Estimated by a model fitted to DFT

[ML-predicted HSE06] beta-Ga2O3 in C2/m, C-Be pair (C(i)–Be(Ga)): E_bind (> 0 is attractive) for Be(Ga)′ + C(i)•• -> (Be(Ga)-C(i))• = 2.04 eV
[surrogate HSE06] monoclinic ZrO2, Fe-C pair (Fe(Zr)–C(O)): E_bind (> 0 is attractive) for EF at the CBM = -1.01 eV
[ML-estimated HSE06] HfZrO4 in Pc, Ta-In pair (Ta(Hf)–In(Zr)), ordered alloy (remark: shallow levels aren't counted): (4−/2−) defect level above the top of the valence band = 5.24 eV
[ML-predicted HSE06] diamond-cubic Ge in Fd-3m, Li-N pair (Li(i)–N(Ge)): E_bind (> 0 is attractive) for EF at midgap = 0.98 eV
[ML-predicted HSE06] alpha-quartz SiO2 in P3_221, K-P pair (K(i)–P(O)): E_bind (> 0 is attractive) for P(O)′ + K(i)′ -> (P(O)-K(i))′′ = 0.2 eV
[surrogate HSE06] zinc-blende InP, O-Ba pair (O(P)–Ba(In)) (remark: shallow levels aren't counted): (0/+) defect level above the top of the valence band = 0 eV
[surrogate HSE06] rutile GeO2 in P42/mnm, Al on Ge's site next to Li on Ge's site: E_bind (> 0 is attractive) for EF at midgap = -0.65 eV
[estimated HSE06] hafnon (HfSiO4), Cu-W pair (Cu(i)–W(Hf)): E_bind (> 0 is attractive) for W(Hf)′ + Cu(i)• -> (W(Hf)-Cu(i))× = 1.63 eV
[ML-estimated HSE06] polar orthorhombic HfO2 in Pca2_1, N-Sc pair (N(i)–Sc(Hf)) (remark: shallow levels aren't counted): (2+/3+) defect level above the top of the valence band = 0.77 eV
[ML-HSE06] c-Si, Te-Ag pair (Te(Si)–Ag(Si)): E_bind (> 0 is attractive) for EF at midgap = 1.68 eV
[estimated r2SCAN] θ-Al2O3 in C2/m, interstitial Co (Co(i)) diffusion, q=+2: migration barrier = 0.46 eV
[ML-estimated HSE06] wurtzite AlN, Na-Ga pair (Na(Al)–Ga(Al)): E_bind (> 0 is attractive) for EF at midgap = -0.05 eV